Values estimated by a neural network for known or invented materials (not simulated directly)

With ML-r²SCAN, we obtain for the (112) surface of monoclinic LaNiO6SrTa (P21, #4) a surface energy of 1.29 J/m².